Estimated by a model fitted to DFT

We ran estimated HSE06 on interstitial sodium (Na_i) diffusion in Y2O3 [Ia-3] (bixbyite, 1+ charge state) and found that its migration barrier is 1.32 eV.